# Properties predicted by machine learning for real and hypothetical materials (not calculations)

With ML-r²SCAN, we obtain for CaY4Rh5 (P4/mmm) a ΔH_f of -0.78 eV per atom.
With ML-r²SCAN, we obtain for rhombohedral Sc3ZnNi4 (R-3m) a ΔH_f of -0.43 eV per atom.
With ML-r²SCAN, we obtain for KH3F4 (R-3c) a ΔH_f of -2.07 eV per atom.
Calculations on trigonal InSnSe3 (P-31m) with ML-vdW-DF3-opt2 yield a ΔH_f of -0.39 eV per atom.